Approximate values from a learned model for known or invented materials (not calculations)

At the ML-DFT (r2SCAN) level, a (001)-oriented ordered CsKMo1.5W1.5O10 surface (space group P2_1, #4) shows a surface energy of 0.2 J/m2.
According to ML-r²SCAN+rVV10 with HSE06 band edges, trigonal HfSe2(0001)/tetragonal Cu2ZnSnSe4(001) has a valence offset (film less substrate) of -0.4 eV.
According to ML-r²SCAN+rVV10, a (112)-oriented Pt2AgSeSi2 surface (space group C2/m, #12) has a surface energy of 1.0 J/m2.
According to ML-DFT (r2SCAN), ordered Sr0.5Ca0.5Ta1.5Nb0.5O6 (space group P-31c, #163) (remark: without LO-TO splitting) has a highest zone-center phonon of 866 cm-1.
According to ML-r²SCAN+rVV10, a neutral Va_{S} center in HfFr4S4 (space group P4_2/nmc, #137) (S-rich) has a formation energy of 4.6 eV.
According to ML-DD-RSH-CAM, a Mn_{Sn} center in Sn2SeO7 (space group Pmn2_1, #31) (remark: further charges may be stable) has a transition level above valence band (+1/0) of 0.8 eV.
According to ML-r²SCAN+rVV10 with HSE06 band edges, monolayer MoSSe (Se side down) on RhTe2 (remark: this method failed a lab check) has an electron barrier of 1.2 eV.
According to ML-r²SCAN+rVV10, C2H5Cu2ClO6S (space group Pna2_1, #33) has a hole mass of 12 m_e.